Source of all values: a machine-learned model estimating the named method's output, not calculations or measurements. Some random noise has been added.

The relaxed work of separation that ML-r2SCAN assigns to a layer of W(110) on a substrate of rutile-type IrO2(100) with 0.33 ML of H sandwiched between them (remark: not checked against measurements) is about 3.1 J/m².
According to ML-r2SCAN, the relaxed separation work (lower of the values for leaving the impurity on the film or on the substrate) for VSi-ended V3Si(001) (A15 structure) coated with Al3Sc(111), with B impurities at 1.3e15 cm⁻² at the boundary (remark: not checked against measurements) equals 2.7 J/m2.
Density functional theory with ML-r2SCAN+rVV10 puts the interfacial work of separation for Ca(111) on Al-ended Ti2AlC(0001) (211 MAX structure) with B at 7.2 atoms per nm² where the two meet (remark: this method has passed no lab check, and failed one on pairs that react) at about 1.56 J/m2.
The ML-r2SCAN value of the separation energy per unit area (after relaxation, impurity kept on the side that minimizes the energy) for W(110) in contact with δ-MoN-type MoN(10-11) across an interface containing Ti at a dose of 3.5e14 cm^-2 (remark: not checked against measurements) is 3.8 J/m2.
Method: ML-r2SCAN+rVV10; property: relaxed separation energy per unit area; structure: In(101)/ZrO2(001) (baddeleyite structure) with B at a coverage of 0.40 ML between film and substrate (remark: this method failed a lab check: a work of adhesion's change between two substrates); value: 0.4 J/m².
For an interface holding H impurities at 1.1e15 cm⁻² between Pb(111) and Ti-ended Mn5Si3-type Ti5Si3(10-11) (remark: this method has passed no lab check, and failed one on pairs that react), ML-r2SCAN+rVV10 gives the work of adhesion (energy per area to part the interface into relaxed surfaces, leaving the impurity where the energy is lower) as 0.82 J/m2.
Within ML-r2SCAN, the relaxed interfacial work of separation for CuZn(110)/TaN(001) (rock salt structure) with 3.5 atoms/nm² of H between film and substrate (remark: not checked against measurements) comes to 1.3 J/m².
ML-r2SCAN+rVV10 puts the interfacial work of separation for V(110) in contact with La2SiO5(-101) (X1 oxyorthosilicate structure) across an interface containing 8.3 atoms/nm² of Mg (remark: this method failed a lab check: a work of adhesion's change between two substrates) at 1.1 J/m2.
With ML-r2SCAN, the interfacial work of separation (both surfaces relaxed, impurity retained by the one that binds it more strongly) for the Mg(0001)/rock salt-type LiF(110) junction incorporating 5.1e14 atoms/cm² of Mn (remark: not checked against measurements) is about 0.9 J/m2.
For the Ir(001)/rutile-type RuO2(110) interface with Ti at a coverage of 3/4 ML (remark: this method has passed no lab check, and failed one on pairs that react), we find the ML-r2SCAN+rVV10 work of separation (relaxed, with the impurity staying on whichever surface gives the lower energy) to be 5.02 J/m2.
Going by ML-r2SCAN+rVV10, the work of separation for the Cu(111)/rutile-type MgF2(100) boundary decorated with 1.1e15 B atoms per square centimetre (remark: this method failed a lab check: a work of adhesion's change between two substrates) should be about 0.27 J/m2.
For the relaxed work of adhesion for Ir(111) in contact with Ti-ended 211 MAX-type Ti2AlN(0001) across an interface containing an amount of N equivalent to 0.56 ML (remark: this method has passed no lab check, and failed one on pairs that react), the ML-r2SCAN+rVV10 value is 1.81 J/m².
Applied to rhombohedral trifluoride-type AlF3(01-12) covered first with 4.2e14 atoms/cm² of O and then with Au(001) (remark: not checked against measurements), ML-r2SCAN gives the work of separation (relaxed, with the impurity staying on whichever surface gives the lower energy) as 0.2 J/m2.
Based on ML-r2SCAN+rVV10, the interfacial work of separation for a film of Na(110) on TaN(001) (rock salt structure) with P at a coverage of 2/3 ML at the interface (remark: this method has passed no lab check, and failed one on pairs that react) is estimated at 1.1 J/m².
As for Pt(111) bonded to B-ended rhenium diboride-type ReB2(0001) with 3.9 B atoms per square nanometre in between (remark: this method has passed no lab check, and failed one on pairs that react), the separation energy per unit area (after relaxation, impurity kept on the side that minimizes the energy) with ML-r2SCAN+rVV10 comes out at 2.35 J/m2.
